# Learned estimates of DFT results for possibly hypothetical materials (not calculations)

crystal & symmetry & functional & refractive index at 589 nm \\
\hline
ZrTa2SnN6 & P21/c & ML-r2SCAN shifted to the HSE06 gap & 3.5 \\
triclinic BaAu$_2$SnSeS$_3$ & P1, no. 1 & ML-r2SCAN+rVV10 shifted to the HSE06 gap & 2.9 \\
orthorhombic Nb$_2$SeOBr$_2$ & Imm2, no. 44 & ML-r2SCAN shifted to the HSE06 gap & 3.0 \\
trigonal AgCaRhF$_6$ & P312, no. 149 & ML-r2SCAN shifted to the HSE06 gap & 1.7 \\